Surrogate-model predictions

Crystal & Symmetry & System & Method & Remark & Result \\
\hline
zincblende GaAs & - & germanium-vacancy pair (Ge$_\text{Ga}$–V$_\text{Ga}$) & estimated HSE06 & - & E$_{b}$ (isolated defects minus complex) for Ge$_\text{Ga}^{+}$ + V$_\text{Ga}^{3-}$ ⇌ (Ge$_\text{Ga}$-V$_\text{Ga}$)$^{2-}$ 0.92 eV \\
zinc-blende GaP & F-43m & Al on Ga's site next to Fe on Ga's site & ML-estimated HSE06 & - & E$_{b}$ (isolated defects minus complex) for Al$_\text{Ga}^{0}$ + Fe$_\text{Ga}^{0}$ ⇌ (Al$_\text{Ga}$-Fe$_\text{Ga}$)$^{0}$ 0.05 eV \\
zincblende Si$_{0.5}$Ge$_{0.5}$ & - & carbon-beryllium pair (C$_\text{Si}$–Be$_\text{i}$), alloy in an ordered configuration & surrogate HSE06 & shallow levels aren't counted & ε(2+/+) − E$_{v}$ 0.05 eV \\
monoclinic HfO2 & P21/c & Ag on Hf's site next to Ca on Hf's site & estimated HSE06 & shallow levels aren't counted & ε(0/−) − E$_{v}$ 0.8 eV \\
HfZrO4 & Pc & Cd on Hf's site next to Sc on Hf's site, an ordered alloy & ML-HSE06 & shallow levels aren't counted & ε(+/0) − E$_{v}$ 0.56 eV \\
CuAu-I ordered In$_{0.5}$Ga$_{0.5}$As & P$\bar{4}$m2, No. 115 & calcium-phosphorus pair (Ca$_\text{In}$–P$_\text{Ga}$), alloy in an ordered configuration & ML-predicted HSE06 & - & E$_{b}$ (isolated defects minus complex) for Ca$_\text{In}^{-}$ + P$_\text{Ga}^{2+}$ ⇌ (Ca$_\text{In}$-P$_\text{Ga}$)$^{+}$ 0.66 eV \\
4H-SiC & P63mc & Ge on Si's site next to H on C's site & ML-HSE06 & - & E$_{b}$ (isolated defects minus complex) for Fermi energy at the conduction band edge 0.38 eV \\
wurtzite ZnO & P6$_{3}$mc, No. 186 & gallium-potassium pair (Ga$_\text{Zn}$–K$_\text{i}$) & surrogate HSE06 & - & E$_{b}$ (isolated defects minus complex) for Ga$_\text{Zn}^{+}$ + K$_\text{i}^{+}$ ⇌ (Ga$_\text{Zn}$-K$_\text{i}$)$^{2+}$ -0.5 eV \\
rutile TiO$_{2}$ & - & carbon-sodium pair (C$_\text{i}$–Na$_\text{i}$) & estimated HSE06 & shallow levels aren't counted & ε(5+/3+) − E$_{v}$ 2.17 eV \\
C & Fd$\bar{3}$m, No. 227 & complex of substitutional boron and the vanadium interstitial & surrogate HSE06 & - & E$_{b}$ (isolated defects minus complex) for B$_\text{C}^{-}$ + vanadium$_\text{i}^{2+}$ ⇌ (B$_\text{C}$-vanadium$_\text{i}$)$^{+}$ 2.77 eV \\
β-Si$_{3}$N$_{4}$ & P6$_{3}$/m, No. 176 & carbon-zirconium pair (C$_\text{Si}$–Zr$_\text{Si}$) & estimated HSE06 & - & E$_{b}$ (isolated defects minus complex) for C$_\text{Si}^{-}$ + Zr$_\text{Si}^{0}$ ⇌ (C$_\text{Si}$-Zr$_\text{Si}$)$^{-}$ 1.49 eV \\
bulk 2H-WS$_{2}$ & P6$_{3}$/mmc, No. 194 & migration of the zirconium interstitial, charge state +2 & ML-estimated HSE06 & - & migration barrier 1.55 eV \\
zincblende GaSb & F$\bar{4}$3m, No. 216 & strontium-tantalum pair (Sr$_\text{Ga}$–Ta$_\text{Ga}$) & ML-HSE06 & - & E$_{b}$ (isolated defects minus complex) for Sr$_\text{Ga}^{-}$ + Ta$_\text{Ga}^{0}$ ⇌ (Sr$_\text{Ga}$-Ta$_\text{Ga}$)$^{-}$ 0.03 eV \\
bixbyite Sc$_{2}$O$_{3}$ & - & vacancy-lithium pair (V$_\text{Sc}$–Li$_\text{i}$) & estimated HSE06 & - & E$_{b}$ (isolated defects minus complex) for V$_\text{Sc}^{+}$ + Li$_\text{i}^{+}$ ⇌ (V$_\text{Sc}$-Li$_\text{i}$)$^{2+}$ 1.19 eV \\
rutile SnO2 & P42/mnm & Ca on Sn's site next to Ga on Sn's site & ML-estimated HSE06 & - & E$_{b}$ (isolated defects minus complex) for Ca$_\text{Sn}^{0}$ + Ga$_\text{Sn}^{0}$ ⇌ (Ca$_\text{Sn}$-Ga$_\text{Sn}$)$^{0}$ 1.13 eV \\
diamond cubic Si & - & chlorine-tin pair (Cl$_\text{Si}$–Sn$_\text{Si}$) & estimated HSE06 & - & E$_{b}$ (isolated defects minus complex) for Fermi energy at the conduction band edge 0.49 eV \\
diamond-cubic Ge & - & complex of substitutional tellurium and substitutional vanadium & ML-estimated HSE06 & - & E$_{b}$ (isolated defects minus complex) for Fermi energy at the valence band edge 0.38 eV \\
alpha-GaN & - & fluorine-oxygen pair (F$_\text{N}$–O$_\text{i}$) & estimated HSE06 & - & E$_{b}$ (isolated defects minus complex) for neutral defects 4.46 eV \\
zircon-type HfSiO$_{4}$ & I4$_{1}$/amd, No. 141 & migration of the manganese interstitial, charge state +1 & surrogate r²SCAN & - & migration barrier 0.51 eV \\
wurtzite AlN & P63mc & C on Al's site next to Mn on Al's site & ML-HSE06 & shallow levels aren't counted & ε(3−/4−) − E$_{v}$ 5.53 eV \\
wurtzite BeO & P63mc & vacancy of O next to interstitial vanadium (V, which isn't a vacancy) & ML-estimated HSE06 & shallow levels aren't counted & E$_{c}$ − ε(2+/+) 4.85 eV \\
tetragonal GeO$_{2}$ & - & scandium-tellurium pair (Sc$_\text{Ge}$–Te$_\text{O}$) & ML-estimated HSE06 & - & E$_{b}$ (isolated defects minus complex) for Sc$_\text{Ge}^{-}$ + Te$_\text{O}^{0}$ ⇌ (Sc$_\text{Ge}$-Te$_\text{O}$)$^{-}$ 0.18 eV \\
ZnGaInO$_{4}$ & P2/m, No. 10 & scandium-silicon pair (Sc$_\text{Ga}$–Si$_\text{Ga}$), alloy in an ordered configuration & ML-predicted HSE06 & - & E$_{b}$ (isolated defects minus complex) for neutral defects 0.13 eV \\
ZrO2 & P42/nmc & Ni migration by the interstitial mechanism, tetragonal, charge +2 & ML-predicted r²SCAN & - & migration barrier 2.25 eV \\
monoclinic Ga$_{2}$O$_{3}$ & - & nitrogen-tungsten pair (N$_\text{O}$–W$_\text{Ga}$) & ML-estimated HSE06 & - & E$_{b}$ (isolated defects minus complex) for N$_\text{O}^{+}$ + W$_\text{Ga}^{3+}$ ⇌ (N$_\text{O}$-W$_\text{Ga}$)$^{4+}$ -0.8 eV \\
bixbyite Y$_{2}$O$_{3}$ & - & hafnium-antimony pair (Hf$_\text{Y}$–Sb$_\text{Y}$) & estimated HSE06 & - & E$_{b}$ (isolated defects minus complex) for Hf$_\text{Y}^{-}$ + Sb$_\text{Y}^{2-}$ ⇌ (Hf$_\text{Y}$-Sb$_\text{Y}$)$^{3-}$ 0.64 eV \\
alpha-Al2O3 & R-3c & As on O's site next to Hf on Al's site & estimated HSE06 & shallow levels aren't counted & ε(5+/4+) − E$_{v}$ 0.25 eV \\
B3 AlAs & - & hafnium-tellurium pair (Hf$_\text{Al}$–Te$_\text{As}$) & surrogate HSE06 & - & E$_{b}$ (isolated defects minus complex) for Fermi energy at the conduction band edge 0.36 eV \\
fluorite-type NiSi$_{2}$ & Fm$\bar{3}$m, No. 225 & silicon-vacancy-assisted migration of silicon-site beryllium & ML-predicted r²SCAN & - & migration barrier 1.64 eV \\
h-BN & - & silicon-yttrium pair (Si$_\text{N}$–Y$_\text{B}$) & estimated HSE06 & shallow levels aren't counted & ε(2+/+) − E$_{v}$ 1.5 eV \\
garnet Al$_{5}$Y$_{3}$O$_{12}$ & Ia$\bar{3}$d, No. 230 & migration of the sulfur interstitial, charge state -2 & estimated r²SCAN & - & migration barrier 1.19 eV \\
hexagonal La$_{2}$O$_{3}$ & P$\bar{3}$m1, No. 164 & hafnium-titanium pair (Hf$_\text{La}$–Ti$_\text{La}$) & estimated HSE06 & - & E$_{b}$ (isolated defects minus complex) for Fermi energy at the conduction band edge 0.3 eV \\